Machine-learning estimates, not calculations

C at an interstitial site and the In_C substitutional defect side by side in 4H-SiC was studied in surrogate HSE06, where its binding energy of the +2 complex equals 2.03 eV.

Within ML-r2SCAN, diffusing N interstitials in charge state +3 in HfO2 (polar orthorhombic) is found to have a hopping barrier for long-range diffusion of 0.94 eV.